According to ML-r2SCAN and r2SCAN+rVV10, MoNOF$_{7}$ (space group Cm) has a highest LO frequency of the IR-active modes of 2035 cm⁻¹.

At the ML-r2SCAN level, BiAuS$_{2}$ (space group P1) shows a highest LO frequency of the IR-active modes of 337 cm⁻¹.

According to ML-r2SCAN, BaSrCuO3 (space group C2/m) has a highest LO frequency of the IR-active modes of 563 cm⁻¹.

At the ML-r2SCAN+rVV10 and r2SCAN level, SnGaAsS (space group P2$_{1}$/c) shows a highest LO frequency of the IR-active modes of 329 cm⁻¹.

At the ML-r2SCAN level, MgTeF$_{6}$ (space group Fm$\bar{3}$m) shows a highest LO frequency of the IR-active modes of 577 cm⁻¹.

According to ML-r2SCAN+rVV10 and r2SCAN, NaY(BH4)4 (space group P-42m) has a highest LO frequency of the IR-active modes of 2696 cm⁻¹.

According to ML-r2SCAN and r2SCAN+rVV10, VAg$_{2}$CsS$_{4}$ (space group Ama2) has a highest LO frequency of the IR-active modes of 467 cm⁻¹.

According to ML-r2SCAN and r2SCAN+rVV10, CdHo$_{2}$S$_{4}$ (space group Fd$\bar{3}$m) has a highest LO frequency of the IR-active modes of 329 cm⁻¹.

At the ML-r2SCAN+U and HSE06 level, SiMo3Pd2O12 (space group P21) shows a highest LO frequency of the IR-active modes of 976 cm⁻¹.

At the ML-r2SCAN level, Sc$_{2}$V$_{2}$Mo$_{3}$O$_{5}$S$_{2}$ (space group I4/mmm) shows a highest LO frequency of the IR-active modes of 660 cm⁻¹.

At the ML-r2SCAN and r2SCAN+rVV10 level, CsPt2Se3 (space group R-3m) shows a highest LO frequency of the IR-active modes of 237 cm⁻¹.

According to ML-r2SCAN, TiMg$_{6}$O$_{8}$ (space group Fm$\bar{3}$m) has a highest LO frequency of the IR-active modes of 720 cm⁻¹.

At the ML-r2SCAN level, Al$_{3}$YLa$_{2}$O$_{9}$ (space group Pnma) shows a highest LO frequency of the IR-active modes of 773 cm⁻¹.

At the ML-r2SCAN and r2SCAN+rVV10 level, Al$_{2}$CdTe$_{2}$Se$_{2}$ (space group P2/c) shows a highest LO frequency of the IR-active modes of 399 cm⁻¹.

According to ML-r2SCAN+U and HSE06, Co$_{7}$FeO$_{4}$F$_{13}$ (space group P$\bar{4}$m2) has a highest LO frequency of the IR-active modes of 737 cm⁻¹.

At the ML-r2SCAN+U and HSE06 level, MoCs$_{2}$OCl$_{5}$ (space group Cmcm) shows a highest LO frequency of the IR-active modes of 885 cm⁻¹.

At the ML-r2SCAN level, RbAgMoO4 (space group Cc) shows a highest LO frequency of the IR-active modes of 917 cm⁻¹.

According to ML-r2SCAN+U and HSE06, PtPdCuCdO$_{6}$ (space group P$\bar{6}$m2) has a highest LO frequency of the IR-active modes of 674 cm⁻¹.

According to ML-r2SCAN, La$_{3}$NO$_{3}$ (space group Pnma) has a highest LO frequency of the IR-active modes of 588 cm⁻¹.

According to ML-r2SCAN, BiBa$_{2}$AsS$_{5}$ (space group Pnma) has a highest LO frequency of the IR-active modes of 372 cm⁻¹.

According to ML-r2SCAN, C$_{16}$H$_{36}$Ag$_{2}$N$_{8}$O$_{8}$ (space group P$\bar{1}$) has a highest LO frequency of the IR-active modes of 3462 cm⁻¹.

According to ML-r2SCAN and r2SCAN+rVV10, Mg$_{8}$Ca$_{2}$Sr$_{2}$As$_{3}$P$_{5}$ (space group C2/c) has a highest LO frequency of the IR-active modes of 399 cm⁻¹.

At the ML-r2SCAN and HSE06 level, AlNbMgY$_{3}$S$_{9}$ (space group P6$_{3}$) shows a highest LO frequency of the IR-active modes of 479 cm⁻¹.

According to ML-r2SCAN, NaTaAs$_{2}$O$_{8}$ (space group C2/m) has a highest LO frequency of the IR-active modes of 1021 cm⁻¹.